Estimates, from a fitted model

# ML-estimated zero-frequency dielectric constant; ML-estimated volume per atom [Å³]; ML-estimated linear thermal expansion coefficient [10⁻⁶/K]; ML-estimated shear modulus [GPa]
HoTiNbO6 is 26, 11.9, 7.6, 71
CsTaO3 (cesium tantalate) is 130, 17.4, 13.1, 40.2
Mg6Ni3Ge6H2O22 is 8, 10.2, 8.8, 70
P-421m Sr2CuGe2O7 is 9, 14.8, 9.2, 36.6
YAs2H5O7 is 7.3, 11.5, 19.4, 18.5
Cmc21 Nd3FeO6 is 17, 14.6, 8.9, 56
Sr5Fe2O8 is 16, 14.6, 12.4, 57
Mg3PdO2(ErO3)2 is 13, 11.3, 9.7, 82
R-3m Sr3PrNb3Te12 is 24, 32, 15.5, 17.3
Ba2ErNbS6 is 38, 25, 12.1, 32.6
Ag0.42Y1.5Sb0.5Se3 is 19, 25, 12.4, 27.7
BaDy2CuS5 is 15, 23, 13.4, 35.2
Bi1.96Ga0.04O3 is 40, 16.4, 13.8, 29.7
Ca3Nb3BiO12 is 38, 13.1, 9.2, 51
Ga6Ni2PbO13 is 14, 10.5, 8.4, 74
Na3ScP2O8 is 9, 12.0, 13.2, 43.3
Yb2Y3Cd4AgO12 is 17, 14.0, 8.3, 48.9
Ca3MoO6 is 18, 12.9, 12.2, 60
Rb2Eu2SiB2O9 is 10, 13.7, 11.2, 40.1
Sr2SmNbSe6 is 25, 26, 14.3, 26.4
Ti0.25Zr0.25Hf0.25Ba0.025Ge0.225O2 is 25, 11.3, 5.9, 64
NaSi2BiO6 is 11, 13.2, 11.9, 39.4
CaSiMoO6 is 14, 12.1, 9.9, 50
SrCa2MgV2O8 is 23, 11.8, 11.2, 76
Fe0.998Ca0.002CO3 is 8.0, 9.8, 11.9, 45.8
La2B8Se15 is 11, 22, 12.5, 19.2
Mg0.48Zn0.52SO4 is 7.0, 11.4, 11.8, 43.4
CaNa2O4Ti is 12, 12.7, 15.0, 52
Cd2P2H10CO11F2 is 6.3, 10.0, 19.7, 15.6
Pnma Sr2GeO4 is 10, 15.4, 10.9, 41.7
Sm2Te7Cl2O17 is 16, 16.7, 15.3, 24.2
SrMgAs2O7 is 9, 13.2, 8.6, 40.6